Machine-learning estimates, not calculations

Formula	Space group	System	Method	Remark	Result
o-HfO2	No. 29	P–P complex (P_O–P_Hf)	estimated HSE06	shallow levels aren't counted	E(0/2-) - E_VBM 4.63 eV
alpha-quartz SiO2	-	Na–F complex (Na_Si–F_O)	surrogate HSE06	shallow levels aren't counted	E(+/0) - E_VBM 1.13 eV
diamond cubic Si	Fd-3m	interstitial F next to interstitial Fe	ML-predicted HSE06	shallow levels aren't counted	E(+/0) - E_VBM 0.33 eV
zircon-type HfSiO4	-	Na–Mg complex (Na_Hf–Mg_Si)	ML-HSE06	shallow levels aren't counted	E(2+/+) - E_VBM 0.02 eV
m-ZrO2	-	Mn–Al complex (Mn_i–Al_Zr)	estimated HSE06	shallow levels aren't counted	E(2+/+) - E_VBM 2.26 eV
zinc-blende ZnS	F-43m	N on S's site next to a vacancy of Zn	ML-HSE06	shallow levels aren't counted	E(-/2-) - E_VBM 1.53 eV
HfZrO4	Pc	Li on Hf's site next to Ti on Hf's site, an ordered alloy	ML-estimated HSE06	shallow levels aren't counted	E(2+/+) - E_VBM 0.46 eV
wurtzite GaN	P63mc	K on Ga's site next to interstitial Mn	ML-HSE06	shallow levels aren't counted	E(2+/+) - E_VBM 0.25 eV
2H-WS2	No. 194	Ti–P complex (Ti_W–P_S)	ML-estimated HSE06	shallow levels aren't counted	acceptor ionization energy (0/-) 0.31 eV
4H-SiC	-	Cl–S complex (Cl_i–S_C)	estimated HSE06	shallow levels aren't counted	acceptor ionization energy (0/-) 2.91 eV
β-Si3N4	No. 176	N–Mg complex (N_Si–Mg_Si)	ML-estimated HSE06	shallow levels aren't counted	E(2-/3-) - E_VBM 3.63 eV
hexagonal La2O3	-	Si–Ag complex (Si_La–Ag_La)	estimated HSE06	shallow levels aren't counted	E(-/3-) - E_VBM 4.82 eV
wurtzite AlN	No. 186	vacancy–Re complex (V_N–Re_Al)	surrogate HSE06	shallow levels aren't counted	E(+/0) - E_VBM 3.22 eV
corundum (Al2O3)	-	Co–Si complex (Co_i–Si_Al)	surrogate HSE06	shallow levels aren't counted	E(3+/2+) - E_VBM 2.82 eV
BN	No. 216	H–F complex (H_i–F_N)	estimated HSE06	shallow levels aren't counted	acceptor ionization energy (0/-) 5.02 eV
wurtzite ZnO	-	Mo–Ca complex (Mo_Zn–Ca_Zn)	ML-predicted HSE06	shallow levels aren't counted	E(3+/2+) - E_VBM 0.84 eV